Surrogate-model predictions

When the Nb-on-Hf substitution adjacent to the P_Hf substitutional defect in monoclinic HfO2 is calculated with surrogate HSE06, the binding energy at E_F = mid-gap is 0.23 eV.